Task: estimate the ML-r2SCAN+rVV10 result for amorphous silicon-arsenic-tellurium-selenium (42 at.% Si, 8 at.% As, 5 at.% Te and 45 at.% Se) (remark: a learned potential made the glass).
Answer: formation energy per atom -0.22 eV atom⁻¹

Q: What does ML-r2SCAN with HSE06 band edges give for the niobium-germanium/zinc telluride (001) contact (remark: this method failed a lab check)?
A: The n-type barrier height is 1.38 eV.

Q: What does ML-r2SCAN+U give for a neutral O monovacancy in Na6BaGe2Ti6O20 in R-3, No. 148 (O-rich)?
A: The E_f is 4.56 eV.

Q: What does an ML model of a dielectric-dependent hybrid + spin-orbit coupling give for SrHf0.5Sn0.5O3/LaAlO3 on KTaO3(001) (remark: this method failed a lab check)?
A: The conduction-band edge of LaAlO3 above that of SrHf0.5Sn0.5O3 is -1.01 eV.

Q: What does ML-hybrid DFT (HSE06) give for Gd2Mo2O9 in P2_1/c, No. 14?
A: The clamped-ion dielectric permittivity ε(∞) is 4.15.

Q: What does ML-DFT (PBEsol) give for CdIn2N2 in P63/mmc?
A: The compression modulus is 103 GPa.

Task: estimate the ML-r2SCAN+rVV10 result for the tantalum(V) nitride (011) (pseudobrookite type)–niobium(110) interface (remark: this method failed a lab check).
Answer: separation work 2.89 J m-2

Q: What does ML-DFT (r2SCAN) give for La5ZrGa3Ni5 in P-6m2?
A: The estimated VBM–CBM gap is 0.00 eV.

Q: What does ML-r2SCAN+rVV10 give for a-Ti-Nb-Ge-O (cation ratio Ti:Nb:Ge = 52:42:6) (remark: a learned potential made the glass)?
A: The elastic modulus is 92 GPa.

Task: estimate the ML-r2SCAN+rVV10 result for amorphous Cu79Sr21 oxide (remark: a learned potential made the glass).
Answer: formation energy per atom -1.47 eV atom⁻¹

Task: estimate the ML-r2SCAN+rVV10 result for a neutral Yb monovacancy in Yb2AgS in Cmcm, No. 63 (Yb-rich).
Answer: E_f 2.21 eV

Q: What does ML-r2SCAN+rVV10 give for Sr6ZrSe8 in Fm-3m, No. 225?
A: The isotopically pure average lattice thermal conductivity at room temperature (r2SCAN, BTE) is 3.6 W m⁻¹ K⁻¹.